compound	space group	system	functional	remark	result
In3Re deposited on a-HfSiO4	-	-	ML-r2SCAN	a learned potential made the glass	unrelaxed Wad 0.32 J m-2
CsNa2HgO2	Pnnm	-	ML-r²SCAN+rVV10	-	mh* 6.4 m0
Ga3Co3S4N2F4	P3121	-	ML-r²SCAN+rVV10	-	estimated bandgap 0.51 eV
Rb4ScTi3Te9Se3	P-1	(010) surface, from the bulk band edges	ML-HSE06	-	ionization energy 4.37 eV